ML estimates for possibly hypothetical materials (not calculations)

Within ML-r2SCAN, crystalline Mo3Mg in contact with HfSiO4 (remark: a learned potential made the glass) is found to have a W_sep (unrelaxed) of 1.83 J/m².